ML-r²SCAN predicts that TiPt2Al4 in R-3m has an estimated energy gap of 0.0 eV.
ML-r²SCAN predicts that Sb1 Sc2 Zr1 in #189 has a bulk modulus K of 82 GPa.
ML-r²SCAN predicts that a film of Nb3Tc on a-HfO2 (remark: a learned potential made the glass; this method failed a lab check) has an effective gate work function φ_m,eff of 3.8 eV.
ML-r2SCAN+rVV10 gives trigonal Sb2Te(0001) on cubic GaSb(100) (remark: this method failed a lab check) a work of interfacial separation of 0.5 J m⁻².